Estimates, from a fitted model

# ML-estimated shear modulus [GPa]; ML-estimated Debye characteristic temperature [kelvin]; ML-estimated heat of formation [eV/atom]
Ba2YInS5 (Cmc21) = 25.8, 260, -1.99
TlAuS = 10.0, 110, -0.23
SnTe2 (tin ditelluride) = 14.3, 150, -0.21
Zn0.7Fe0.3Al2O4 = 101, 750, -3.01
Li0.1Ag0.9 = 29.0, 220, -0.05
PrNiSi2 = 70, 440, -0.82
BaTi(VO4)2 = 35.4, 390, -2.86
Sm2Zr1.88Hf0.12O7 = 88, 510, -3.82
Cu2Ga0.01Ge0.99S3 = 30.5, 330, -0.38
Mo5SiZr2 = 101, 430, -0.33
CrOs0.8Co0.2Ni = 132, 460, 0.00
Zn0.25Ni0.75O = 81, 550, -1.38
Sn0.85Te0.15I2 = 7.1, 110, -0.44
BaNaF3 = 30.8, 350, -3.71
Ba2Hf2Nd2Ti2O13 = 81, 430, -3.61
HfPd2 = 46.6, 230, -0.82
Ge0.96Ga0.04Cu2Se3 (Imm2) = 22.2, 240, -0.31
Ta4CoC3 = 142, 430, -0.58
Pr2GeO = 44.3, 290, -2.06
NbWV = 67, 320, -0.04
YAl7Te12 = 14.5, 200, -0.76
K2Na3Cu4F13 = 24.7, 370, -2.41
Gd2BaAl2O7 = 94, 510, -3.62
Na2AlAgAs2 = 19.8, 240, -0.52
Na4Cl2O = 18.0, 350, -1.82
Ba3Al6P8 = 35.8, 360, -1.03
Cr2Ru3 = 105, 430, 0.04
Zr0.7Ce0.3C0.98 = 111, 520, -0.86
Ba0.42Ni4Sb2.46Sn9.54 (Im-3) = 41.3, 260, -0.26
BaFeO4.95Pr0.1Y0.9Zn = 62, 420, -2.68
Ti3Mn2ZnBiSb2 = 43.7, 270, -0.41
Hf0.5Tm0.5 (P6_3/mmc) = 36.5, 200, -0.09